# Machine-learning estimates (not calculations)

| Crystal | Symmetry | System | Functional | Ionization potential [eV] |
|---|---|---|---|---|
| Al6Sr2SbClO9 (010) | P-1, triclinic | - | ML-r²SCAN+D4 | 4.41 |
| HfSr3Cs2Te6 (0001) | R-3m, rhombohedral | - | ML-r²SCAN+rVV10 | 1.53 |
| WVCa2O6 (101) | I4/m, tetragonal | - | ML-DFT-r2SCAN | 2.98 |
| Ni2GeO3 | Cmc21 | (010) surface | ML-DFT-r2SCAN | 5.06 |
| AlBe2PTe2 (011) | Pmmm, orthorhombic | - | ML-r²SCAN+rVV10 | 5.46 |
| Cr2OSe2 (11-2) | C2/m, monoclinic | - | ML-r²SCAN+D4 | 5.27 |
| Ga6Cd2ZnGe3As8 (130) | Cmc2_1, orthorhombic | - | ML-DFT-r2SCAN | 4.84 |
| CsNi3AlO5 | Cm | (010) surface | ML-r²SCAN+U | 3.86 |
| potassium hexafluorovanadate(V) (KVF6) | P-1, triclinic | (100)-oriented surface | ML-DFT-r2SCAN | 9.77 |
| Y2CaTe4 (112) | Immm, orthorhombic | - | ML-r²SCAN+rVV10 | 5.22 |
| K3Ce3ZrS8 | R-3m | (02-21) surface | ML-r²SCAN+rVV10 | 2.90 |
| TiSb3O6 (10-11) | R-3, rhombohedral | - | ML-DFT-r2SCAN | 5.10 |